Estimates from a network trained on simulations for possibly hypothetical materials (not simulated directly).

[ML-r2SCAN on a learned potential's paths] Mg3WP4 [P-1], P diffusion via vacancies, path: the easiest: migration barrier = 0.9 eV
[ML-r2SCAN on a learned potential's paths] TcN3 [Pm-3m], N diffusion via vacancies, path: the easiest: migration barrier = 1.3 eV
[ML-HSE06 on a learned potential's paths] NaGa [Fm-3m], Na hopping between interstitial positions, ion charge: 2, path: the easiest: migration barrier = 0.1 eV
[ML-HSE06 on a learned potential's paths] PSbS3 [Pnnm], P diffusion via vacancies, ion charge: 3, path: the easiest: migration barrier = 0.9 eV
[ML-r2SCAN on a learned potential's paths] manganese silicon phosphide [I-42d], Mn diffusion via vacancies, ion charge: 2, path: the easiest: migration barrier = 0.9 eV
[ML-r2SCAN on a learned potential's paths] Co2VGe [I4/mmm], Ge migration by the vacancy mechanism, path: the easiest: migration barrier = 1.3 eV
[ML-HSE06 on a learned potential's paths] BaAg4Se3 [Cmcm], Ba migration by the interstitial mechanism, charge: 1, path: the easiest: migration barrier = 0.8 eV
[ML-r2SCAN on a learned potential's paths] BaPdH4 [Cmcm], Pd migration by the vacancy mechanism, path: the easiest: migration barrier = 1.4 eV
[ML-r2SCAN on a learned potential's paths] AgHg2GaS4 [I-42m], Ag diffusion via vacancies, ion charge: 1, path: the easiest: migration barrier = 0.9 eV
[ML-HSE06 on a learned potential's paths] SnMoO4 [Pnma], O diffusion via vacancies, ion charge: -2, path: the easiest: migration barrier = 0.5 eV
[ML-r2SCAN on a learned potential's paths] tungsten digermanide [Cmcm], Ge diffusion via vacancies, path: the easiest: migration barrier = 0.5 eV
[ML-r2SCAN on a learned potential's paths] LaMg7Ga16 [I41/amd], Ga migration by the vacancy mechanism, path: the easiest: migration barrier = 0.5 eV
[ML-r2SCAN+rVV10 on a learned potential's paths] manganese telluride [Pnma], Mn hopping between interstitial positions, ion charge: 2, path: the easiest: migration barrier = 0.6 eV
[ML-r2SCAN on a learned potential's paths] Si8SnGe4 [Amm2], Ge hopping between interstitial positions, path: the easiest: migration barrier = 0.5 eV
[ML-r2SCAN on a learned potential's paths] Ca4BiSbTe [I212121], Ca hopping between interstitial positions, ion charge: 1, path: the easiest: migration barrier = 0.4 eV
[ML-r2SCAN on a learned potential's paths] SrFe2C2 [I4/mmm], C diffusion via vacancies, path: the easiest: migration barrier = 3.0 eV
[ML-r2SCAN on a learned potential's paths] AlSi3N5 [P21/m], Si migration by the interstitial mechanism, charge: 3, path: the easiest: migration barrier = 1.3 eV
[ML-HSE06 on a learned potential's paths] K2PO4 [P21/c], P diffusion via vacancies, ion charge: 3, path: the easiest: migration barrier = 1.6 eV
[ML-r2SCAN+rVV10 on a learned potential's paths] Ba2Ir3 [Immm], Ir migration by the interstitial mechanism, path: the easiest: migration barrier = 0.9 eV
[ML-HSE06 on a learned potential's paths] Ba5CaS6 [C2/m], Ba hopping between interstitial positions, ion charge: 2, path: the easiest: migration barrier = 0.9 eV
[ML-r2SCAN on a learned potential's paths] TeAl [Cmcm], Al hopping between interstitial positions, path: the easiest: migration barrier = 0.6 eV
[ML-r2SCAN+rVV10 on a learned potential's paths] zircon-type terbium arsenate, Tb diffusion via vacancies, ion charge: 2, path: the easiest: migration barrier = 2.5 eV
[ML-HSE06 on a learned potential's paths] HgBeS2 [P-4m2], S hopping between interstitial positions, path: the easiest: migration barrier = 0.5 eV
[ML-r2SCAN+rVV10 on a learned potential's paths] Na3Ca4Sn2As3Pt3S12 [Cmc21], S diffusion via vacancies, ion charge: -2, path: the easiest: migration barrier = 0.9 eV